# Values estimated by a neural network

We ran ML-r2SCAN meta-GGA on CuGaRhSc [Pmmm] and found that its ε″(633 nm) is 13.2.

When PdPt5Zn2 [Pbam] is calculated with ML-r2SCAN meta-GGA, the ε″(633 nm) is 27.4.

We ran ML-r2SCAN meta-GGA on IrAu$_{2}$Zn$_{5}$ [I4/mmm] and found that its ε″(633 nm) is 15.6.

When Zr3Sc2Co10Re3 [Cmmm] is calculated with ML-r2SCAN meta-GGA, the ε″(633 nm) is 28.2.

We ran ML-r2SCAN meta-GGA on Ru$_{5}$Ta$_{3}$ [Pbam] and found that its ε″(633 nm) is 28.3.

When Bi$_{4}$ZnSc$_{4}$Mg$_{3}$Sb$_{2}$ [P4mm] is calculated with ML-r2SCAN+rVV10, the ε″(633 nm) is 19.4.

We ran ML-r2SCAN meta-GGA on Hf$_{2}$Na$_{3}$TiN$_{6}$ [C2/m] and found that its ε″(633 nm) is 1.8.

When Pd$_{5}$Sn$_{4}$YLa$_{14}$ [Pnma] is calculated with ML-r2SCAN meta-GGA, the ε″(633 nm) is 17.4.